Estimates, from a fitted model

Columns: ML-estimated Debye temperature [kelvin]; ML-estimated atomic volume [Å³]
LaPdSn₂ = 227, 24.4
Au₂CPb = 133, 19.11
O₅Zr₆ = 474, 13.32
Sr7B12Ir12 = 316, 15.73
B₂HoRu₂ = 351, 13.64
Mn0.2Mo0.8N = 572, 10.09
CoPd₄ = 306, 14.11
BiSPt = 201, 21.1
BIRu = 251, 19.31
NaFe₀.₄₅Cu₀.₅₅As = 249, 19.44
Sb₀.₂Bi₀.₈RuS = 335, 19.11
Ca₂H₆Ir = 412, 10.68
AlRh₂Zr = 346, 15.45
NbNi₂Si = 297, 12.65
LaFe0.98Ni0.02AsO0.85 [P4/nmm] = 308, 18.04
Re₂Sn₄Te₈ = 154, 29.6
TaTiZr = 183, 19.69
NiS₆Sn₃ = 245, 21.3
HI₇K₂Pd = 104, 36.9
GdMgO = 372, 17.03
Pd₀.₄₅Ni₀.₅₅ = 350, 12.81
Ag₂CaO₄Sn = 286, 14.93
Eu1.6Tb0.4Ir2O7 = 372, 12.22
Cs₄S₄Si = 140, 35.2